Output of a DFT surrogate for known or invented materials (not simulated directly).

At the ML-r²SCAN+rVV10 level, the Bi(011̄2)–ML PbI₂ interface shows a unrelaxed work of separation of 0.2 J/m².

According to ML-r²SCAN+rVV10, monolayer ZrSe3 on Cu(100) has a unrelaxed work of separation of 1.6 J/m².

According to ML-r²SCAN+rVV10, the Au(100)–ML Bi₂Te₃ interface has a unrelaxed work of separation of 0.9 J/m².

According to ML-r²SCAN+rVV10, the AuIn₂(111)–ML h-BN interface has a unrelaxed work of separation of 0.3 J/m².

At the ML-r²SCAN+rVV10 level, the Mo(110)–ML α-In₂Se₃ (octahedral In down) interface shows a unrelaxed work of separation of 5.2 J/m².

According to ML-r²SCAN+rVV10, monolayer GaTe on Td-MoTe2 has a unrelaxed work of separation of 0.2 J/m².

According to ML-r²SCAN+rVV10, the W(110)–ML SnO interface has a unrelaxed work of separation of 1.9 J/m².

According to ML-r²SCAN+rVV10, the AuAl₂(111)–ML PtSe₂ interface has a unrelaxed work of separation of 0.9 J/m².

According to ML-r²SCAN+rVV10, the HfTe₂–ML SnO interface has a unrelaxed work of separation of 0.2 J/m².

At the ML-r²SCAN+rVV10 level, the Pb(111)–ML antimonene interface shows a unrelaxed work of separation of 0.4 J/m².

At the ML-r²SCAN+rVV10 level, monolayer SnS on Ni(100) shows a unrelaxed work of separation of 2.8 J/m².

According to ML-r²SCAN+rVV10, the CuZn(110)–ML PdSe₂ interface has a unrelaxed work of separation of 1.9 J/m².